# Values estimated by a neural network for real and hypothetical materials (not calculations)

When a (010)-oriented surface of Ag2Cl6Hg3Mg2O2 in P-1 is calculated with ML-r²SCAN, the ionisation energy is 6.59 eV. When the (01-1) surface of RuAs3O9 in P-1 is calculated with ML-r²SCAN, the ionisation energy is 6.83 eV. We ran ML-HSE06 with spin-orbit coupling where it matters, over all directions on BeFNO3 in R3 and found that its effective mass of electrons is 6.5 m0. We ran ML-r2SCAN with HSE06 band edges on interstitial Al in Mg2Al2O5 in P2/m (in the growth that favours it most) (remark: further charges may be stable) and found that its formation energy for EF in the middle of the band gap is 2.30 eV. When a (01-15)-oriented surface of KN2Sc2 in R-3m is calculated with ML-r2SCAN+rVV10, the γ_surf is 0.70 J m⁻². We ran ML-r²SCAN on O9Pb3TiZr2 in P3m1 (temperature: 300) and found that its mean κ_lat at 300 K with no phonon–isotope scattering (r2SCAN phonon BTE) is 1.33 W/(m K). We ran ML-r2SCAN+U and HSE06 on iron antimonate in P2/c and found that its electronic part of the relative permittivity (εel) is 4.70. We ran ML-r2SCAN+U on NiO6RhSr2 in P21/c and found that its B0 is 144 GPa. When Cs3Ca2NpS6 in C2/m (at 300 K) is calculated with ML-r2SCAN+rVV10, the isotopically pure lattice thermal conductivity is 1.96 W/(m K). We ran ML-r2SCAN+rVV10 with HSE06 band edges on the orthorhombic KNbO3 (100)/cubic GaSb (110) heterojunction and found that its ΔEv (KNbO3 relative to GaSb) is -3.33 eV. When Sc(0001) on SiO2(001) (α-cristobalite structure) is calculated with ML-r2SCAN+rVV10 with HSE06 band edges, the Ec − EF at the interface is 2.38 eV. We ran ML-HSE on NbAsS5 in C2/c and found that its predicted VBM–CBM gap is 1.43 eV. We ran ML-r2SCAN+rVV10 with HSE06 band edges on a bismuth monovacancy in Bi2LaS6Sr in P21/c (remark: further charges may be stable) and found that its acceptor ionization energy (0/-) is 0.27 eV. We ran ML-r2SCAN+rVV10 on a hexagonal Pt2B (0001)/orthorhombic Nb2C (100) stack (remark: this method failed a lab check) and found that its work per unit area to separate the interface into two free surfaces is 4.16 J m⁻². When a (110)-oriented surface of AuCuHgS4Si in I-4 (from the bulk band edges) is calculated with ML-r²SCAN, the ionisation energy is 5.64 eV. We ran ML-r²SCAN on Ta4AgC2 in Cmcm and found that its bare plasma frequency ωpl is 3.33 eV. When a cubic ZrN (100)/tetragonal Ba4Sb2O (001) stack is calculated with ML-r2SCAN+rVV10 with HSE06 band edges (remark: this method failed a lab check), the Ec − EF at the interface is -0.25 eV. When a (001)-oriented surface of Cs2Hg3Rb2Te10Zr in P4/nmm is calculated with ML-r2SCAN+rVV10, the γ_surf is 0.27 J m⁻². We ran ML-r²SCAN on a (1-20)-oriented surface of Ca4Ni9O4Se12Zn3 in P-1 (from the bulk band edges) and found that its ionisation energy is 5.09 eV. When AlBSe3 in Cmc21 is calculated with ML-r2SCAN+rVV10 (remark: without LO-TO splitting), the maximum zone-center phonon frequency (no LO-TO splitting) is 661 cm-1. We ran an ML model of a learned potential on amorphous Ga17Si8As32Se43 (at.%) and found that its density (d) is 4.31 g/cm3. When AlAs1−xSbx (x = 0.25)/In0.4375Al0.5Ga0.0625Sb, coherently strained to (110)-oriented ZnTe is calculated with ML-HSE06+SOC (remark: this method failed a lab check), the ΔEv (AlAs0.75Sb0.25 relative to In0.4375Al0.5Ga0.0625Sb) is -0.73 eV. We ran ML-r2SCAN+rVV10 with HSE06 band edges on a tetragonal Sn (110)/monoclinic InTaO4 (010) stack (remark: this method failed a lab check) and found that its Ec − EF at the interface is 1.67 eV. When a (110)-oriented surface of sodium aluminate in I-42d is calculated with ML-r2SCAN+rVV10, the ionisation energy is 5.34 eV.